- Fd-3m NdMg2(100) on P-43m Cu3VSe4(100): ML-r²SCAN+rVV10 (remark: this method failed a lab check) work per unit area to separate the interface into two free surfaces 1.7 J m-2
- cubic BeTe(110) on top of tetragonal CuInS2(101): ML-r²SCAN+rVV10 (remark: this method failed a lab check) work per unit area to separate the interface into two free surfaces 0.7 J m-2
- orthorhombic CaMnO3(010) on top of cubic Cs2ZrCl6(100): ML-r²SCAN+rVV10 (remark: this method failed a lab check) work per unit area to separate the interface into two free surfaces 0.4 J m-2
- tetragonal WO3(001) on top of rhombohedral PtCoO2(0001): ML-r²SCAN+rVV10 (remark: this method failed a lab check) work per unit area to separate the interface into two free surfaces 2.2 J m-2
- P21/c HfO2(10-1) on P63/mcm Ta5N6(0001): ML-r²SCAN+rVV10 (remark: this method failed a lab check) work per unit area to separate the interface into two free surfaces 2.4 J m-2
- cubic CsBr(110) on top of monoclinic Ta2O5(100): ML-r²SCAN+rVV10 (remark: this method failed a lab check) work per unit area to separate the interface into two free surfaces 0.4 J m-2
- orthorhombic TiSi(001) on top of tetragonal RbN3(001): ML-r²SCAN+rVV10 (remark: this method failed a lab check) work per unit area to separate the interface into two free surfaces 1.1 J m-2
- cubic YNi2(111) on top of hexagonal WC(10-10): ML-r²SCAN+rVV10 (remark: this method failed a lab check) work per unit area to separate the interface into two free surfaces 4.2 J m-2
- cubic FeCo(110) on top of cubic Si(100): ML-r²SCAN+rVV10 (remark: this method failed a lab check) work per unit area to separate the interface into two free surfaces 3.3 J m-2
- rhombohedral CuGaO2(01-12) on top of hexagonal InN(11-20): ML-r²SCAN+rVV10 (remark: this method failed a lab check) work per unit area to separate the interface into two free surfaces 1.4 J m-2
- Fm-3m Ni(100) on Fm-3m PbSe(100): ML-r²SCAN+rVV10 (remark: this method failed a lab check) work per unit area to separate the interface into two free surfaces 2.1 J m-2
- monoclinic MoO2(010) on top of orthorhombic Ba3GeO(010): ML-r²SCAN+rVV10 (remark: this method failed a lab check) work per unit area to separate the interface into two free surfaces 1.6 J m-2